About these data: all values are estimated by a machine-learned model of the named method and are neither calculated nor measured. Some random noise has been added.

The table lists the surrogate r2SCAN+rVV10 interfacial work of separation (both surfaces relaxed, impurity retained by the one that binds it more strongly) for Al3Sc(111) on anti-CdI2-type Ta2C(01-11) with Cl at a dose of 4.6e14 cm^-2 between them (remark: this method has passed no lab check, and failed one on pairs that react) as 0.6 J/m².
The short answer is that the surrogate HSE06 pair dissociation energy (energy needed to split the neutral pair into isolated neutral defects) for ZnSe (F-43m) containing O at a site normally held by Se and Cl at an interstitial site as nearest neighbours is 2.3 eV.
Surrogate r2SCAN | a single Sc interstitial at the interface that Ge(001) forms with Yb3Si5 (remark: an idealized interface) | dopant segregation energy (positive if the dopant prefers the semiconductor interior to every interface site) | about -1.1 eV
For the segregation energy (final minus initial energy as the dopant leaves the semiconductor interior for the best interface site) of H at an interstitial site in the interfacial region of amorphous Ga2O3/Si(001) (remark: an idealized interface; a learned potential made the glass), surrogate r2SCAN yields -1.1 eV.
With the surrogate HSE06 functional, the defect-pair binding energy (all species neutral, positive for attraction) for an interstitial Zr atom as a nearest neighbour of the Y_Ti substitutional defect in tetragonal SrTiO3 works out to 3.7 eV.
We report the surrogate r2SCAN minimum segregation energy (interface minus semiconductor interior, at the most favourable site) for Se at a site normally held by Si at the interface of Si(001) with an overlayer of Ta2AlC (MAX phase) (remark: an idealized interface) as -1.9 eV.
Surrogate HSE06 pair binding energy (neutral charge states, negative if unbound) for an extra Pd atom between lattice sites paired with C occupying one O site at nearest-neighbour distance in β-Ga2O3: 2.5 eV.
With surrogate HSE06, the pair binding strength (energy by which the neutral pair lies below its separate neutral constituents) for Ni at an interstitial site captured by the Sb vacancy in GaSb (F-43m) is about 2.2 eV.
Applied to an interstitial Li atom immediately neighbouring interstitial Au in La2O3 (P-3m1), surrogate HSE06 gives the binding energy (drop in energy from two distant neutral defects to one neutral pair) as about 3.9 eV.
Q: What is the surrogate r2SCAN relaxed work of adhesion for Ti(0001) on Ti-ended Ti5Si3(10-11) (Mn5Si3 structure) with 12.3 atoms/nm² of C where the two meet (remark: not checked against measurements)? A: 3.4 J/m2.
The neutral-state binding energy for the Se_As substitutional defect next to Na at a site normally held by Al in AlAs, according to surrogate HSE06, is 2.4 eV.
Next is one In atom in place of a host Si atom at the buried interface of LaB6-covered Si(111) (remark: an idealized interface), where surrogate r2SCAN puts the interfacial segregation energy (energy at the preferred interface site, taking the semiconductor interior as zero) at -2.0 eV.
If you need the binding energy (neutral pair relative to its separate neutral parts, positive if bound) for the Hf_Ga substitutional defect and one Cl atom in place of a host As atom side by side in GaAs, surrogate HSE06 gives 0.44 eV.
Question: For GaSb containing the F_Sb substitutional defect and Fe at a site normally held by Ga as nearest neighbours (remark: all defects neutral), what is the defect-pair binding energy in surrogate HSE06? Answer: about 0.8 eV.
The surrogate HSE06 result for the defect-defect binding energy of the W_i defect adjacent to the O_i defect in GaN (P63mc) (remark: all defects neutral) is about 4.1 eV.
Surrogate HSE06 defect-pair binding energy (all species neutral, positive for attraction) for one S atom in an interstitial position and vanadium at a site normally held by Zr side by side in monoclinic ZrO2: 4.3 eV.
